Surrogate-model predictions

When the Be_Ga-Ga_i complex in wurtzite GaN is calculated with ML-HSE06 (remark: shallow levels aren't counted), the ε(+2/0) referenced to the valence band edge is 2.94 eV.